Compound & Symmetry & Theory & Remark & Result \\
\hline
rhombohedral Na$_3$Mg$_6$Fe(PO$_4$)$_6$ & No. 167 & ML-HSE06, on the structure from r2SCAN & - & electronic permittivity in HSE06 2.66 \\
H in Ni at 850 K & - & ML-DFT (r2SCAN) & - & free energy of segregation to grain boundaries -0.26 eV \\
hexagonal ScAlB$_4$ (11$\bar{2}$1) & No. 191 & ML-DFT (r2SCAN) & - & surface energy 2.16 J/m2 \\
tetragonal SrAg$_4$Al$_6$ & No. 79 & ML-DFT (r2SCAN) & - & bulk modulus 80 GPa \\
PbHfO$_3$/SrZr$_{0.75}$Sn$_{0.25}$O$_3$ interface grown on Ba$_{0.5}$Ca$_{0.5}$HfO$_3$(001) & - & an ML model of a dielectric-dependent hybrid + SOC & this method failed a lab check & electron barrier from the first layer into the second 1.63 eV \\
F-43m SiC(110) on F-43m GaAs(100) & - & ML-r2SCAN+rVV10 with HSE06 band edges & - & valence offset (film less substrate) -1.09 eV \\
stack with a mixed oxide of magnesium (50%) and phosphorus (50%) between amorphous SiO$_2$ and amorphous HfO$_2$ & - & ML-DFT (r2SCAN) & a learned potential made the glass; this method failed a lab check; the HfO2 is largely crystalline & threshold shift -0.319 V \\
tetragonal La$_2$Pt$_4$GeP$_3$ & No. 99 & ML-r2SCAN, quasi-harmonic to first order & - & mean linear thermal expansion at 300 K by r2SCAN 13.4 10⁻⁶/K \\